Ir(111) on SrMoO4(001) (scheelite structure); ML-r²SCAN+rVV10 with HSE06 band edges; Schottky barrier height for electrons: 1.37 eV
single-layer arsenene on a Pt(111) electrode; ML-r²SCAN+rVV10; unrelaxed work of adhesion: 1.91 J m⁻²
non-crystalline Se₀.₄₉Nb₀.₂₆Ge₀.₂₅; ML-r²SCAN+rVV10 (remark: a learned potential made the glass); density (d): 5.22 g/cm³
a-SiO₂/a-HfO₂ interface with Li–Ge oxide interlayer (cation ratio 50:50); ML-r²SCAN (remark: a learned potential made the glass; this method failed a lab check; the HfO2 is largely crystalline); gate threshold voltage shift: -0.537 V
Pb₀.₅Sr₀.₅SnO₃/Ba₀.₅Ca₀.₅Zr₀.₂₅Hf₀.₇₅O₃, coherently strained to (001)-oriented SrTiO₃; an ML model of a dielectric-dependent hybrid + SOC (remark: this method failed a lab check); barrier height for holes going from Sr₀.₅Pb₀.₅SnO₃ to Ba₀.₅Ca₀.₅Zr₀.₂₅Hf₀.₇₅O₃: 1.04 eV
B16 Li2 Mg1 N16 Se14 Sn6 (P3); ML-r²SCAN+rVV10; rigidity modulus: 39.0 GPa
Al1 Ba3 F1 O4 (I4/mcm); ML-r²SCAN; total (electronic + ionic) dielectric constant: 22.0
Na₄PdRuO₆ (sodium palladium ruthenium oxide) (C2); ML-r²SCAN; electron effective mass m*: 6.9 m_e
monolayer Bi2Se3 on Zn(0001); ML-r²SCAN+rVV10 with HSE06 band edges (remark: this method failed a lab check); Schottky barrier height for electrons: -0.78 eV
AlCl₃ (aluminum chloride) (P4̄c2); ML-r²SCAN+rVV10; rigidity modulus: 13.0 GPa
Fr₂NpO₄ (francium neptunium oxide) (I4/mmm); ML-r²SCAN+U; compression modulus: 47.2 GPa
intermetallic Ba₄Mg₃In₂ (C2/m); ML-r²SCAN; rigidity modulus: 11.3 GPa